At the ML-DFT (r2SCAN) level, GaSc₆La [P4/mmm, tetragonal] shows an imaginary part of the dielectric constant due to interband transitions at 1.5 eV of 26.6.
At the ML-DFT (r2SCAN) level, Mg3Cu4 [I4/mmm] shows an imaginary part of the dielectric constant due to interband transitions at 3 eV of 7.01.
At the ML-DFT (r2SCAN) level, Pd₆Te [R-3m, rhombohedral] shows an average elastic wave velocity v_m of 1.76 km s⁻¹.
At the ML-DFT (r2SCAN) level, GaTb [Cmcm, orthorhombic] shows a lowest plasma frequency ω_p of 2.63 eV.